Machine-learning estimates, not calculations

crystal & method & remark & result \\
\hline
P4/mcc NbTe4(100) on P63mc CdS(10-10) & ML-estimated r2SCAN+rVV10 & this method failed a lab check: work of separation & interface separation energy 0.3 J/m^2 \\
hexagonal Tm(101̄0) covered by tetragonal MoO₂(101) & ML-estimated r2SCAN+rVV10 & - & interface separation energy 4.48 J/m^2 \\
hexagonal BeO(101̄0) covered by cubic ScSe(100) & ML-estimated r2SCAN+rVV10 & this method failed a lab check: work of separation & interface separation energy 0.41 J/m^2 \\
Fm-3m InTe(100) on I4/mmm In(110) & ML-estimated r2SCAN+rVV10 & - & interface separation energy 0.72 J/m^2 \\
trigonal TiSe₂(0001) covered by cubic LaPd₃(111) & ML-estimated r2SCAN+rVV10 & - & interface separation energy 1.65 J/m^2 \\
cubic TiC(100) covered by orthorhombic HfGe₂(001) & ML-estimated r2SCAN+rVV10 & - & interface separation energy 2.27 J/m^2 \\
P6/mmm ZrB2(0001) on R-3c LaAlO3(01-12) & ML-estimated r2SCAN+rVV10 & this method failed a lab check: work of separation & interface separation energy 1.97 J/m^2 \\
Cmcm ScGe(111) on P63/mcm Hf5Ge3(10-10) & ML-estimated r2SCAN+rVV10 & - & interface separation energy 3.09 J/m^2 \\
ilmenite-structured ZnTiO₃(101̄4) with an Ir(111) overlayer & ML-estimated r2SCAN+rVV10 & this method failed a lab check: a work of adhesion's change between two substrates & work of interfacial separation per unit area 1.44 J/m^2 \\
trigonal CaMg₂Sb₂(0001) covered by trigonal CaI₂(0001) & ML-estimated r2SCAN+rVV10 & - & interface separation energy 0.24 J/m^2 \\
I4/m Nb5Se4(100) on Pm-3m YB6(110) & ML-estimated r2SCAN+rVV10 & - & interface separation energy 1.15 J/m^2 \\
cubic Ag(110) covered by cubic NdTe(100) & ML-estimated r2SCAN+rVV10 & - & interface separation energy 1.17 J/m^2 \\
Im-3m Na(111) on Pm-3m SmRh(111) & ML-estimated r2SCAN+rVV10 & - & interface separation energy 1.4 J/m^2 \\
cubic YMg(100) covered by cubic ScPt₃(110) & ML-estimated r2SCAN+rVV10 & - & interface separation energy 4.97 J/m^2 \\
orthorhombic V₂C(110) covered by hexagonal VB₂(101̄1) & ML-estimated r2SCAN+rVV10 & - & interface separation energy 4.77 J/m^2 \\
B-terminated aluminium diboride-structured MgB₂(101̄4) with a Ca(111) overlayer & ML-estimated r2SCAN+rVV10 & this method has passed no lab check, and failed one on pairs that react & work of interfacial separation per unit area 1.99 J/m^2 \\